Estimates for ideal, clean interfaces

estimated r²SCAN+rVV10 gives P42/mnm CrO2(110) on Pm-3m RuAl(110) a work of separation of 2.54 J/m².
estimated r²SCAN+rVV10 predicts that monoclinic Ni3Sn4(100) grown on orthorhombic Nb3B4(001) has a work of separation of 4.02 J/m².
estimated r²SCAN+rVV10 gives Fm-3m HfC(100) on Cmcm YGe(010) a work of separation of 1.66 J/m².
estimated r²SCAN+rVV10 gives orthorhombic ZrSi(010) grown on orthorhombic KAuO2(010) (remark: this method failed a lab check: work of separation) a work of separation of 0.29 J/m².
estimated r²SCAN+rVV10 predicts that trigonal CaSb2O6(10-12) grown on cubic LiI(111) has a work of separation of 0.76 J/m².
estimated r²SCAN+rVV10 predicts that cubic Yb(110) grown on cubic BaF2(110) (remark: this method failed a lab check: work of separation) has a work of separation of 0.83 J/m².
estimated r²SCAN+rVV10 predicts that trigonal CaMg2N2(0001) grown on hexagonal CaAgAs(10-10) has a work of separation of 1.15 J/m².
estimated r²SCAN+rVV10 gives orthorhombic Na2PtO2(011) grown on orthorhombic TlF(001) a work of separation of 0.58 J/m².
estimated r²SCAN+rVV10 predicts that trigonal CaSb2O6(10-11) grown on trigonal SrZn2P2(0001) has a work of separation of 0.99 J/m².
estimated r²SCAN+rVV10 gives hexagonal WN(10-10) grown on tetragonal Ni3P(110) a work of separation of 1.52 J/m².
estimated r²SCAN+rVV10 predicts that trigonal TiSe2(0001) grown on trigonal SrMg2Bi2(10-11) (remark: this method failed a lab check: work of separation) has a work of separation of 0.53 J/m².
estimated r²SCAN+rVV10 predicts that P4/mmm Sr2Nb5O9(001) on Cmcm Hf3AlN(021) has a work of separation of 2.35 J/m².